Output of a DFT surrogate (not first-principles results).

Formula; Symmetry; System; Method; Remark; Result
NaCuGe2Se3; P6_3mc, hexagonal; -; ML-HSEsol; -; predicted bandgap energy 1.23 eV
Sr2Mg3CdP4; C2/m, monoclinic; (401) surface plane; ML-r2SCAN; -; ionization energy 3.89 eV
Sb; R-3m, rhombohedral; dilute Mn solute; ML-r2SCAN+rVV10; -; impurity solution energy relative to its pure element 0.63 eV
Y2O3; R-3c, rhombohedral; (01-12) surface plane; ML-r2SCAN; -; ionization energy 4.83 eV
Sc2(SeO3)(SeO4)(PoO3); P2_1/c, monoclinic; (103) surface plane; ML-r2SCAN+rVV10; -; ionization energy 6.98 eV
TaTi18Ga21Co7Pd3; P63/mmc; -; ML-r2SCAN; -; free-carrier plasma frequency 1.48 eV
KGaGeSe4; Pnnm, orthorhombic; Cr_Ga; ML-r2SCAN+rVV10 with HSE06 band edges; further charges may be stable; acceptor ionization energy (−/0) 1.77 eV
Fm-3m BaSe (100) grown on C2/m HgCdO2 (100); -; -; ML-r2SCAN+rVV10; this method failed a lab check; ideal work of separation 0.65 J m-2
Au3SbTe; R3m, rhombohedral; (11-20) surface plane; ML-r2SCAN+rVV10; -; specific surface energy 0.50 J m-2
Mg2Cd2ZnTe5; I-4m2, tetragonal; -; ML-HSE06+D3; -; predicted bandgap energy 2.23 eV
β-Al0.75Ga1.25O3/β-Al0.75In0.25GaO3 on β-Al0.5In0.5GaO3(001); -; -; an ML model of a dielectric-dependent hybrid + spin-orbit coupling; this method failed a lab check; ΔEc (second layer relative to the first layer) -0.14 eV
Li4Mg2Mn2Ga3AlO12; P2, monoclinic; neutral V_O, O-rich conditions; ML-r2SCAN+U; -; E_f 5.16 eV
MnTcF8; P2/c, monoclinic; -; ML-HSE06; -; ε_inf 2.64
Ni3S4; C2/m, monoclinic; (001) surface plane; ML-r2SCAN+rVV10; -; workfunction 5.67 eV
junction between AlAsP (68.75% P) and InGaAs (62.5% In) on a (001) GaAs0.8125Sb0.1875 substrate; -; -; ML-HSE06 + spin-orbit coupling; this method failed a lab check; ΔEv (first layer relative to the second layer) -0.83 eV
OsB2 on SiGe(001); -; -; ML-r2SCAN with HSE06 band edges; this method failed a lab check; Schottky barrier to the conduction band 0.70 eV